Surrogate-model predictions

| Compound | Functional | Remark | Separation work [J/m²] |
|---|---|---|---|
| Immm Nb3B4(001) on Ibam Ba2ZnAs2(010) | estimated r2SCAN+rVV10 | this method failed a lab check: work of separation | 1.93 |